The following values are all machine-learning estimates of the named functional's results, rather than calculations or measurements. Some random noise has been added.

At the ML-estimated r2SCAN level, the interfacial segregation energy (energy at the preferred interface site, taking the semiconductor interior as zero) for substitutional Be on the Si site located at the SiGe(110)/ScNi5 (relaxed from COD 1523295) boundary (remark: an idealized interface) is -1.06 eV.
System: a single Al atom replacing Si at an interface site in the NbGe2/Si(001) stack (remark: an idealized interface); functional: ML-estimated r2SCAN; energy of segregation (dopant at the optimal interface site minus dopant in the semiconductor): -1.3 eV.
Going by ML-estimated r2SCAN, the bulk-to-interface transfer energy (dopant energy at the best interface site minus that in the semiconductor) for the amorphous HfO1.22N0.52/SiGe(001) interface with an interstitial S atom (remark: an idealized interface; a learned potential made the glass) should be about -1.5 eV.
The ML-estimated r2SCAN functional places the interface segregation energy (lowest-energy interface site minus semiconductor bulk site) for Be substituting for Si at the Si(001) face beneath a layer of Y2Au (remark: an idealized interface) at about -1.9 eV.
Based on ML-estimated r2SCAN, the energy of segregation (dopant at the optimal interface site minus dopant in the semiconductor) for an interstitial Pd atom placed at the VSi2-on-Ge(110) interface (remark: an idealized interface) is estimated at -2.3 eV.
Method: ML-estimated r2SCAN; property: solute segregation energy (energy with the dopant at its preferred interface site less that with it in the semiconductor); structure: S at an interstitial site at the SiGe(110) face beneath a layer of Au (fcc) (remark: an idealized interface); value: about -2.5 eV.
Note that the ML-estimated r2SCAN solute segregation energy (energy with the dopant at its preferred interface site less that with it in the semiconductor) for one Au atom in an interstitial position at the plane of contact between ScIn3 and Si(001) (remark: an idealized interface) is -2.85 eV.
Evaluating the segregation energy (negative when the best interface site is more stable than a site inside the semiconductor) for the Te_Ge substitutional defect placed at the LaGe-on-Ge(110) interface (remark: an idealized interface) with ML-estimated r2SCAN gives about -3.26 eV.
As for a substitutional Sb atom at an interface site in the Hf5Ge3/Ge(111) stack (remark: an idealized interface), the segregation energy (dopant energy at the best interface site minus that inside the semiconductor) with ML-estimated r2SCAN comes out at -0.8 eV.
What does ML-estimated r2SCAN give for the segregation energy (energy change on moving the dopant from inside the semiconductor to its most stable interface site) of the BaGe6 (relaxed from COD 4341768)/Si(110) heterointerface hosting a substitutional N atom (remark: an idealized interface)? about -1.9 eV.
The value we adopt for the ML-estimated r2SCAN dopant segregation energy (positive if the dopant prefers the semiconductor interior to every interface site) of the Be/Ge(111) interface with the Bi_Ge substitutional defect (remark: an idealized interface) is -0.4 eV.
